Estimates for ideal, clean interfaces

a Fm3̄m magnesium oxide (100)/R3̄m KDyS₂ (101̄4) junction was studied in ML-estimated r2SCAN+rVV10, where its work of separation equals 0.55 J m-2. Within ML-estimated r2SCAN+rVV10, a P6₃/mmc cadmium (0001)/P6₃mc beryllium oxide (0001)B junction (remark: this method failed a lab check: work of separation) is found to have a work of separation of 0.62 J m-2. a P2₁/m molybdenum ditelluride (001)/P6/mmm yttrium disilicide (112̄0) junction was studied in ML-estimated r2SCAN+rVV10, where its work of separation equals 0.51 J m-2. Within ML-estimated r2SCAN+rVV10, a Pbca zinc monoarsenide (100)/Pna2₁ cadmium diphosphide (100) junction is found to have a work of separation of 0.82 J m-2. I4/mmm In(001) on P2/c MgWO4(010) was studied in ML-estimated r2SCAN+rVV10 (remark: this method failed a lab check: work of separation), where its work of separation equals 0.32 J m-2. Within ML-estimated r2SCAN+rVV10, a P6₃/mmc Ta₂AlC (0001)/P6₃/mmc thulium (0001) junction is found to have a work of separation of 3.8 J m-2. P-3m1 Tm2O2S(0001) on R3m KNO3(11-20) was studied in ML-estimated r2SCAN+rVV10, where its work of separation equals 0.56 J m-2. the hafnium nitride (001)–calcium (001) interface was studied in ML-estimated r2SCAN+rVV10 (remark: this method has passed no lab check, and failed one on pairs that react), where its work of separation equals 1.38 J m-2. Within ML-estimated r2SCAN+rVV10, a Pmmn ruthenium diboride (110)/P4/nmm strontium hydride bromide (001) junction (remark: this method failed a lab check: work of separation) is found to have a work of separation of 0.36 J m-2. Within ML-estimated r2SCAN+rVV10, an Im3̄m sodium (111)/P4₁2₁2 silica (101) junction (remark: this method failed a lab check: work of separation) is found to have a work of separation of 2.6 J m-2. Within ML-estimated r2SCAN+rVV10, a Pm3̄m MgPd (110)/Pmmn copper monotelluride (001) junction is found to have a work of separation of 0.98 J m-2. Within ML-estimated r2SCAN+rVV10, a P6₃/mmc beryllium (0001)/Fd3̄m dititanium carbide (111) junction is found to have a work of separation of 4.39 J m-2. Within ML-estimated r2SCAN+rVV10, a Pnma zirconium monogermanide (110)/Pm3̄m CuAu₃ (100) junction is found to have a work of separation of 2.64 J m-2. Within ML-estimated r2SCAN+rVV10, a P4₂/mnm iridium oxide (100)/Imm2 SrSi₆N₈ (100) junction (remark: this method failed a lab check: work of separation) is found to have a work of separation of 2.86 J m-2. Within ML-estimated r2SCAN+rVV10, a P6₃/mmc tungsten diboride (0001)/I4/mmm dysprosium oxytelluride (103) junction (remark: this method failed a lab check: work of separation) is found to have a work of separation of 2.37 J m-2. an Im3̄m vanadium (100)/Fm3̄m lithium hydride (100) junction was studied in ML-estimated r2SCAN+rVV10 (remark: this method failed a lab check: work of separation), where its work of separation equals 0.83 J m-2. Within ML-estimated r2SCAN+rVV10, a P3̄m1 CaCd₂P₂ (0001)/F4̄3m aluminum antimonide (111)A junction is found to have a work of separation of 1.09 J m-2. a F4̄3m boron phosphide (110)/Immm CsS (101) junction was studied in ML-estimated r2SCAN+rVV10, where its work of separation equals 0.35 J m-2. a P3̄m1 SrMg₂Sb₂ (101̄1)/P3₁21 gallium phosphate (0001) junction was studied in ML-estimated r2SCAN+rVV10, where its work of separation equals 1.84 J m-2. Within ML-estimated r2SCAN+rVV10, Pmmn Cu3Sn(001) on Fm-3m CaO(100) (remark: this method failed a lab check: work of separation) is found to have a work of separation of 0.66 J m-2. a Pm3̄m Ti₃InN (100)/P6̄2m tantalum nitride (101̄0) junction was studied in ML-estimated r2SCAN+rVV10, where its work of separation equals 4.13 J m-2. a P4̄3m copper niobium sulfide (100)/Cmcm Gd₃NbO₇ (010) junction was studied in ML-estimated r2SCAN+rVV10, where its work of separation equals 1.01 J m-2. a R3̄m bismuth (011̄2)/I4/mcm ditantalum boride (101) junction was studied in ML-estimated r2SCAN+rVV10, where its work of separation equals 2.5 J m-2. Fm-3m Pt(100) on P63/mcm Zr5Al3C(10-10) was studied in ML-estimated r2SCAN+rVV10, where its work of separation equals 5.94 J m-2.